Surrogate-model predictions

Formula	Theory	Remark	W_sep [J/m2]
V3Sn(111) [Pm-3n]/Al5C3N(0001) [P63/mmc] interface	estimated r2SCAN+rVV10	this method failed a lab check: work of separation	2.62
PbSe(110) [Fm-3m]/Ba4Ta2O9(0001) [P63/m] interface	estimated r2SCAN+rVV10	-	0.71
PdHg(110) [P4/mmm]/Ti5Si3(10-11) [P63/mcm] interface	estimated r2SCAN+rVV10	-	2.87
Hf2S(10-12) [P63/mmc]/Zr(10-10) [P63/mmc] interface	estimated r2SCAN+rVV10	-	3.48
P63/mmc Hf(0001) on Fm-3m RbCl(100)	estimated r2SCAN+rVV10	this method failed a lab check: work of separation	0.43
SiO2(001) (α-cristobalite type) covered by Ti(0001)	estimated r2SCAN+rVV10	this method failed a lab check: a work of adhesion's change between two substrates	3.41
TaAs2(20-1) [C2/m]/Sr2NBr(0001) [R-3m] interface	estimated r2SCAN+rVV10	this method failed a lab check: work of separation	0.31
Sb(01-15) [R-3m]/CaO(100) [Fm-3m] interface	estimated r2SCAN+rVV10	this method failed a lab check: work of separation	0.39